Machine-learned estimates follow: all values approximate what the named method would give, and none is a calculation or measurement. Some random noise has been added.

When an interstitial copper atom at the plane of contact between amorphous Al0.8Y0.2O1.5 and Ge (001) (remark: an idealized interface; a learned potential made the glass) is treated with ML-estimated DFT-r2SCAN, the bulk-to-interface transfer energy (dopant energy at the best interface site minus that in the semiconductor) is -0.95 eV.
The interface segregation energy (lowest-energy interface site minus semiconductor bulk site) obtained with ML-estimated DFT-r2SCAN for a single sulfur atom replacing Si at the Si (001) face beneath a layer of amorphous Al0.6Nd0.4O1.5 (remark: an idealized interface; a learned potential made the glass) is -0.7 eV.
Method: ML-estimated DFT-r2SCAN; property: segregation energy (energy change on moving the dopant from inside the semiconductor to its most stable interface site); structure: amorphous HfSiO4 on Si (001) with the S_i defect at the interface (remark: an idealized interface; a learned potential made the glass); value: -2.3 eV.
With exchange and correlation described by ML-estimated DFT-r2SCAN, the segregation energy (dopant energy at the best interface site minus that inside the semiconductor) for aluminum on the Si sublattice at an interface site in the Cr3Si/Si (001) stack (remark: an idealized interface) is -1.3 eV.
With ML-estimated DFT-r2SCAN, the dopant segregation energy (best interface site relative to the semiconductor interior, negative if the interface is preferred) for the PdGe/Si (001) interface with interstitial carbon (remark: an idealized interface) is about -1.4 eV.
What does ML-estimated DFT-r2SCAN give for the best-site segregation energy of substitutional tellurium on the Si site at the Si (111) face beneath a layer of HfRh (remark: an idealized interface)? about -1.60 eV.
What does ML-estimated DFT-r2SCAN give for the segregation energy (final minus initial energy as the dopant leaves the semiconductor interior for the best interface site) of the nickel interstitial at the buried interface of Pt3Si-covered Ge (001) (remark: an idealized interface)? -1.8 eV.
With the ML-estimated DFT-r2SCAN functional, the segregation energy (energy change on moving the dopant from inside the semiconductor to its most stable interface site) for interstitial titanium placed at the VRh (relaxed from COD 1523175)-on-Si (001) interface (remark: an idealized interface) works out to -1.7 eV.
In the ML-estimated DFT-r2SCAN description of one cobalt atom in an interstitial position at the junction of amorphous Ti0.8B0.2O1.63N0.18 and SiGe (001) (remark: an idealized interface; a learned potential made the glass), the segregation energy (minimum dopant energy over interface sites minus its energy within the semiconductor) is -0.1 eV.
For reference, the ML-estimated DFT-r2SCAN segregation energy per atom (most stable interface position minus a position inside the semiconductor) for the Se_Si substitutional defect at the buried interface of ZrCu5 (relaxed from COD 1524372)-covered Si (111) (remark: an idealized interface) is -2.1 eV.
[ML-estimated DFT-r2SCAN] The dopant segregation energy (positive if the dopant prefers the semiconductor interior to every interface site) for one boron atom in place of a host Ge atom where LaSi meets Ge (001) (remark: an idealized interface) is -0.75 eV.
With exchange and correlation described by ML-estimated DFT-r2SCAN, the segregation energy (minimum dopant energy over interface sites minus its energy within the semiconductor) for a single niobium interstitial at the Si (110) face beneath a layer of Pt3In (remark: an idealized interface) is -2.5 eV.
For the dopant segregation energy (best interface site relative to the semiconductor interior, negative if the interface is preferred) for the boron interstitial in the interfacial region of Nb5Si3 (relaxed from COD 1528784)/Ge (111) (remark: an idealized interface), the ML-estimated DFT-r2SCAN value is about -2.4 eV.
With the ML-estimated DFT-r2SCAN functional, the dopant segregation energy for an interstitial vanadium atom at the junction of Na and SiGe (110) (remark: an idealized interface) works out to about -1.4 eV.
As for a single molybdenum interstitial sitting between the ReSi (relaxed from COD 4124670) film and the Si (111) surface (remark: an idealized interface), the segregation energy (dopant energy at the best interface site minus that inside the semiconductor) with ML-estimated DFT-r2SCAN comes out at about -2.12 eV.
